Sample: C1 Ga1 W2. Known ML-estimated compression modulus: 289 GPa.